ML-r²SCAN predicts that rhombohedral C1 O6 Sr4 [#167] has a vibrational Helmholtz energy A_vib at 100 K of 64.3 meV atom⁻¹.
ML-r²SCAN gives cubic O4 Rh2 Zn1 [#227] a vibrational Helmholtz energy A_vib at 100 K of 70.8 meV atom⁻¹.
ML-r²SCAN+U predicts that orthorhombic Ba1 Mn1 O4 Si1 [#62] has a vibrational Helmholtz energy A_vib at 100 K of 68.2 meV atom⁻¹.
ML-r²SCAN gives monoclinic ordered Sc0.5Ga0.5N [#15] a vibrational Helmholtz energy A_vib at 100 K of 69.2 meV atom⁻¹.
ML-r²SCAN+rVV10 predicts that tetragonal Ba1 Cd2 Cs1 Pr1 Te5 [#140] has a vibrational Helmholtz energy A_vib at 100 K of 4.4 meV atom⁻¹.
ML-r²SCAN predicts that hexagonal Co1 O6 Sr2 Ta1 [#194] has a vibrational Helmholtz energy A_vib at 100 K of 61.6 meV atom⁻¹.
ML-r²SCAN gives tetragonal ordered BaSe0.2Te0.8 [#139] a vibrational Helmholtz energy A_vib at 100 K of 4.5 meV atom⁻¹.
ML-r²SCAN gives monoclinic B3 Gd1 S6 [#11] a vibrational Helmholtz energy A_vib at 100 K of 64.6 meV atom⁻¹.
ML-r²SCAN+rVV10 predicts that hexagonal Br3 Cl1 Li2 Na2 [#186] has a vibrational Helmholtz energy A_vib at 100 K of 23.2 meV atom⁻¹.
ML-r²SCAN predicts that trigonal O6 Ra1 Sb1 Ta1 [#163] has a vibrational Helmholtz energy A_vib at 100 K of 62.1 meV atom⁻¹.
ML-r²SCAN predicts that triclinic O7 Ti4 [#2] has a vibrational Helmholtz energy A_vib at 100 K of 69.7 meV atom⁻¹.
ML-r²SCAN+U gives triclinic Ho1 O6 Sr2 Te1 [#2] a vibrational Helmholtz energy A_vib at 100 K of 49.5 meV atom⁻¹.
ML-r²SCAN gives monoclinic Au1 Cu3 Ge4 Y4 [#11] a vibrational Helmholtz energy A_vib at 100 K of 21.7 meV atom⁻¹.
ML-r²SCAN+U predicts that cubic O1 Pb1 [#216] has a vibrational Helmholtz energy A_vib at 100 K of 29.6 meV atom⁻¹.
ML-r²SCAN gives hexagonal Al3 Ta4 [#191] a vibrational Helmholtz energy A_vib at 100 K of 34.1 meV atom⁻¹.
ML-r²SCAN predicts that triclinic Ca2 Mo1 O6 Sc1 [#1] has a vibrational Helmholtz energy A_vib at 100 K of 61.9 meV atom⁻¹.